Surrogate-model predictions

crystal	theory	remark	work of separation [J/m²]
P6_3/mmc PtSn(10-10)/I4/mmm Gd2BiO2(101)	estimated r2SCAN+rVV10	-	1.1
P63/mmc Hf(10-10) on Fm-3m RbCl(100)	estimated r2SCAN+rVV10	this method failed a lab check: work of separation	0.5
P6_3/mcm Ti5Si3(0001)/R-3 SbI3(0001)	estimated r2SCAN+rVV10	this method failed a lab check: work of separation	2
I4/mmm ZrH2(101)/R-3m RbLaO2(10-14)	estimated r2SCAN+rVV10	this method failed a lab check: work of separation	0.6
F-43m LiZnN(110) on P-3m1 Nd2O2Se(0001)	estimated r2SCAN+rVV10	-	1.3
F-43m GaP(110) on Ia-3 Gd2O3(110)	estimated r2SCAN+rVV10	-	1.3
P2_1/c MoO2(010)/Pnnm FeP2(001)	estimated r2SCAN+rVV10	this method failed a lab check: work of separation	2
Pm-3m TiRe(100)/P6_3/mmc Zr(0001)	estimated r2SCAN+rVV10	-	5.7